# Output of a DFT surrogate for possibly hypothetical materials (not calculations)

crystal	symmetry	case	functional	result
Ga$_{16}$Ir$_3$Pd$_{13}$	No. 164	(10$\bar{1}$0) facet	ML-RPBE	H adsorption energy (RPBE) -0.16 eV
NpS$_4$Tl$_4$	No. 12	(31$\bar{1}$) facet	ML-DFT (r2SCAN)	E$_{ads}$ of NH$_3$ (r2SCAN) -0.65 eV
AgLi$_3$Pt	No. 11	(10$\bar{1}$) facet	ML-RPBE	H adsorption energy (RPBE) -0.33 eV
Na$_4$NpS$_5$	No. 87	(101) facet	an ML model of the study of adsorption in HSE06 (starting from r2SCAN's structures)	energy of adsorption of H$_2$O from the Heyd–Scuseria–Ernzerhof (HSE06) functional -0.45 eV
ordered MnCu$_2$In$_{0.5}$Ga$_{0.5}$	No. 123	(112) facet	ML-RPBE	O adsorption energy (RPBE) -0.04 eV
Ge$_2$Ni$_2$Pa	No. 129	(001) facet	ML-BEEF-vdW, on RPBE's structures	energy of adsorption E$_{ad}$ of oxygen at the BEEF-vdW level -1.91 eV
ordered Ti$_{0.5}$Zr$_{0.5}$O$_2$	No. 12	(20$\bar{1}$) facet	an ML model of the study of adsorption in HSE06 (starting from r2SCAN's structures)	fluorine adsorption energy calculated with the HSE06 hybrid functional 1.67 eV
C$_2$NbTe$_2$	No. 15	(22$\bar{1}$) facet	ML-RPBE	O adsorption energy (RPBE) 0.86 eV
Cu$_2$MgSnTe$_4$	No. 121	(102) facet	ML-BEEF-vdW, on RPBE's structures	energy of adsorption E$_{ad}$ of hydrogen at the BEEF-vdW level -0.16 eV
BSc$_2$	No. 194	(10$\bar{1}$0) facet	ML-RPBE	N adsorption energy (RPBE) -2.86 eV
Co$_2$GeO$_4$	No. 62	(100) facet	ML-RPBE	C adsorption energy (RPBE) 4.32 eV
Hf$_4$NSc	No. 15	(100) facet	ML-DFT (r2SCAN)	E$_{ads}$(H) from r2SCAN -1.29 eV
Ba8AgAu5	I-4	(101) surface	ML-RPBE	C adsorption energy (RPBE) 3.34 eV
FeMn$_2$Ti	No. 216	(210) facet	ML-RPBE	H adsorption energy (RPBE) -0.63 eV
Cu$_5$Ni$_4$	No. 139	(301) facet	ML-RPBE	H adsorption energy (RPBE) -0.43 eV
Pt5Ag4	I4/mmm	(107) surface	ML-DFT (r2SCAN)	E$_{ads}$(H) from r2SCAN -0.68 eV
Hf3NbZn4	P4/mmm	(102) surface	ML-DFT (r2SCAN)	E$_{ads}$(O) from r2SCAN -3.11 eV
Tb5ZrTe5	I422	(110) surface	ML-RPBE	RPBE-calculated adsorption energy E$_{ads}$ for OH -1.86 eV
Sc3RhO6	Ia-3	(111) surface	ML-RPBE	RPBE-calculated adsorption energy E$_{ads}$ for OH 0.03 eV
SrMgGe2O6	C2/c	(110) surface	ML-RPBE	N adsorption energy (RPBE) 2.90 eV
Cd3Se2O	Cc	(010) surface	ML-RPBE	H adsorption energy (RPBE) 0.33 eV
MoO$_5$Sb	No. 15	(010) facet	ML-RPBE	H adsorption energy (RPBE) -0.48 eV
AlBaCuGe$_2$	No. 119	(102) facet	an ML model of the study of adsorption in HSE06 (starting from r2SCAN's structures)	chlorine adsorption energy calculated with the HSE06 hybrid functional -1.87 eV
GaHfZn	No. 74	(011) facet	an ML model of the study of adsorption in HSE06 (starting from r2SCAN's structures)	sulfur adsorption energy calculated with the HSE06 hybrid functional -2.67 eV